ML-r²SCAN gives the Y-Ir-In compound Y3Ir2In4 [P-6] an interband imaginary permittivity ε″ at 0.75 eV of 28.8.

ML-r²SCAN gives the Sc-Pd-Cu compound ScPd2Cu4 [I4/mmm] an interband imaginary permittivity ε″ at 0.75 eV of 55.

ML-r²SCAN predicts that the Sr-Cu-Au compound Sr2CuAu7 [P-4m2] has an interband imaginary permittivity ε″ at 0.75 eV of 37.6.

ML-r²SCAN predicts that the Mn-Rh-Ni compound MnRh5Ni2 [I4/mmm] has an interband imaginary permittivity ε″ at 0.75 eV of 110.

ML-r²SCAN gives the Ta-Fe-Pd compound TaFePd2 [P4/mmm] an interband imaginary permittivity ε″ at 0.75 eV of 37.2.

ML-r²SCAN predicts that scandium zirconium silicide (Sc3ZrSi2) [Fmm2] has an interband imaginary permittivity ε″ at 0.75 eV of 32.1.

ML-r²SCAN gives La3Sn4 [Cmcm] an interband imaginary permittivity ε″ at 0.75 eV of 31.9.

ML-r²SCAN gives the Ca-Ir-In compound Ca4IrIn [C2/c] an interband imaginary permittivity ε″ at 0.75 eV of 43.7.

ML-r²SCAN gives Ca2PdGa3 [Cm] an interband imaginary permittivity ε″ at 0.75 eV of 40.1.

ML-r²SCAN predicts that the Mg-Mn compound MgMn [P4/mmm] has an interband imaginary permittivity ε″ at 0.75 eV of 43.5.

ML-r2SCAN+rVV10 gives ruthenium tungsten oxide (Ru2WO7) [Cmmm] an interband imaginary permittivity ε″ at 0.75 eV of 14.5.

ML-r²SCAN predicts that the La-Rh-In-Sn compound La3RhIn3Sn2 [P-62m] has an interband imaginary permittivity ε″ at 0.75 eV of 13.3.

ML-r²SCAN gives LaZn2Ir3 [P6/mmm] an interband imaginary permittivity ε″ at 0.75 eV of 62.

ML-r²SCAN predicts that YCo10Ge9B [P4/mmm] has an interband imaginary permittivity ε″ at 0.75 eV of 31.3.

ML-r²SCAN predicts that Ga2 Gd1 Pd2 Sr1 Zn2 [Cmcm] has an interband imaginary permittivity ε″ at 0.75 eV of 47.6.

ML-r²SCAN gives the Ca-Ag-Ga compound Ca3Ag2Ga3 [Cmcm] an interband imaginary permittivity ε″ at 0.75 eV of 46.8.